Values estimated by a neural network (not calculations):

[ML-r2SCAN] Rb₂Cs₃ReO₆ (space group C2/m): hole eff. mass = 6.8 m₀
[ML-HSE06 + spin-orbit coupling] ZnₓCd₁₋ₓSe (x = 0.375)/InₓGa₁₋ₓAs (x = 0.5) heterostructure (substrate: InP(110)) (remark: this method failed a lab check): valence band step from In₀.₅Ga₀.₅As to Zn₀.₃₇₅Cd₀.₆₂₅Se = -0.84 eV
[an ML model of the study of adsorption in HSE06+D4 (starting from r²SCAN's structures)] Mg₂TlPb₃ (space group Fmm2), (010) surface plane: S adsorption energy (HSE06+D4) = -1.00 eV
[ML-r²SCAN+rVV10] CsCeP2S6 (space group P21/c), (201) surface: specific surface energy = 0.34 J/m2
[ML-r²SCAN+rVV10 with HSE06 band edges] ZrCoBi(110) on top of silver aluminum telluride (101): valence band step from AgAlTe₂ to ZrCoBi = 0.47 eV
[ML-r2SCAN] Fe₈Ga (space group I4/mmm): plasma energy ħω_p = 5.27 eV
[ML-r²SCAN+rVV10 with HSE06 band edges] copper(111)/indium tantalate (010) interface: n-type barrier height = 1.98 eV
[ML-r2SCAN] Cu₄PdRu₂PtO₁₀ (space group Amm2): E_form = -0.80 eV per atom
[ML-r2SCAN] Rh, isolated Y solute atom: enthalpy of dissolution of the solute from its elemental form = -1.12 eV
[ML-r²SCAN+rVV10] bilayer AuSe (remark: this method failed a lab check): interfacial work of separation = 0.400 J/m2
[ML-HSE06] HfPb2CO8 (space group Cmmm): estimated band gap = 1.45 eV
[ML-r²SCAN+U] Y2W4O15 (space group P21/c): estimated band gap = 4.51 eV
[ML-r2SCAN] Ti₅N₄ (space group I4/m): plasma energy ħω_p = 3.60 eV
[ML-r2SCAN] MgSiO₃ (space group P3̄1m): static dielectric constant ε_0 = 9.2
[ML-r2SCAN] Ti₂N₂O (space group P6₃/mmc), (101̄2) surface plane, from the bulk band edges: ionisation energy = 4.66 eV
[ML-r²SCAN+rVV10] amorphous Al₂O₃-SrO (molar ratio 47.1:52.9) (remark: a learned potential made the glass): E = 86 GPa
[ML-r2SCAN] amorphous SiO₂-Y₂O₃-Ta₂O₅ (molar ratio 87:9:4) (remark: a learned potential made the glass): E_form = -3.04 eV per atom
[ML-HSE06] CaLaAgSe₂S (space group Cmcm): estimated band gap = 2.25 eV
[ML-r2SCAN] Ca(OH)₂·H₂O (space group R3): r2SCAN electronic dielectric constant = 2.45
[ML-GW (G₀W₀@r²SCAN)] Dy₃Zn₂₁CoNi₇O₃₄ (space group C2/m) (remark: 4f levels left out): estimated band gap = 2.37 eV
[ML-r2SCAN] Hf₆PN₂ (space group Pmmm), Hf_P + P_Hf antisite pair, charge: 0: close anti-site pair energy = 4.18 eV
[ML-r²SCAN+D3] amorphous Se₇₁Ge₂₁Sb₈ (remark: a learned potential made the glass): E_form = -0.14 eV per atom
[ML-HSE06 + spin-orbit coupling] InP/MgS0.6875Se0.3125 on InP(110) (remark: this method failed a lab check): valence band step from MgS₀.₆₈₇₅Se₀.₃₁₂₅ to InP = 1.52 eV
[an ML model of a dielectric-dependent hybrid + spin-orbit coupling] SrₓPb₁₋ₓZrO₃ (x = 0.5)/SrZrₓHf₁₋ₓO₃ (x = 0.5) heterostructure (substrate: KTaO₃(001)) (remark: this method failed a lab check): conduction band step from Sr₀.₅Pb₀.₅ZrO₃ to SrZr₀.₅Hf₀.₅O₃ = 0.67 eV